This document contains no calculations or measurements, only machine-learned estimates of what each named method would give. Some random noise has been added.

Within estimated r2SCAN, the segregation energy (best interface site versus semiconductor bulk, negative values favour pile-up) for an extra Mo atom between lattice sites located at the Si(001)/PdGe (MnP type) boundary (remark: an idealized interface) comes to -2.1 eV.
Checked the estimated r2SCAN work of adhesion (energy per area to part the interface into relaxed surfaces, leaving the impurity where the energy is lower) for the W(110)/TaN-ended TaN(10-11) (tungsten carbide structure) interface after the addition of 3.3 atoms/nm² of N (remark: not checked against measurements) and got 2.82 J/m².
Here the segregation energy (negative when the best interface site is more stable than a site inside the semiconductor) for the VPt2/Si(110) interface with B at an interstitial site (remark: an idealized interface) is given by estimated r2SCAN as about -3.0 eV.
In the estimated r2SCAN+rVV10 description of the Bi(0001)/molybdenum disilicide-type MoSi2(101) boundary decorated with S impurities at 2.8e14 cm⁻² (remark: this method has passed no lab check, and failed one on pairs that react), the relaxed interfacial work of separation is 0.5 J/m².
The value we adopt for the estimated HSE06 binding energy (separated minus paired, all defects neutral) of the first-neighbour pair formed by a single Nb interstitial and H at an interstitial site in MoS2 (P63/mmc) is 1.6 eV.
Going by estimated r2SCAN+rVV10, the work of separation (relaxed separated slabs minus the joined interface, per unit area, with the impurity on its preferred side) for the Cr(110)/matlockite-type LaOBr(001) boundary decorated with a sheet density of 4.9e14 Si atoms per cm² (remark: this method failed a lab check: a work of adhesion's change between two substrates) should be 0.40 J/m².
For the bulk-to-interface transfer energy (dopant energy at the best interface site minus that in the semiconductor) for the Cu interstitial at the interface between ScB2 and Si(001) (remark: an idealized interface), the estimated r2SCAN value is -1.8 eV.
For Y occupying one Si site immediately neighbouring substitutional Na in silicon, estimated HSE06 gives the neutral-state binding energy as 2.9 eV.
Applied to the Mn_i defect immediately neighbouring substitutional Na on the Al site in θ-Al2O3 (remark: all defects neutral), estimated HSE06 gives the defect-pair binding energy as about 7.51 eV.
Modelling the Rh(001)/orthorhombic perovskite-type LaScO3(100) interface after the addition of 13.1 atoms/nm² of Ti (remark: this method failed a lab check: a work of adhesion's change between two substrates) with estimated r2SCAN+rVV10, one finds that the relaxed work of separation is 2.4 J/m².
With estimated HSE06, the defect-pair binding energy (all species neutral, positive for attraction) for F on the P sublattice immediately neighbouring W on the Ga sublattice in GaP is 0.4 eV.
If you need the pair dissociation energy (energy needed to split the neutral pair into isolated neutral defects) for Ti substituting for Ca next to substitutional Sb on the F site in fluorite CaF2, estimated HSE06 gives 5.0 eV.
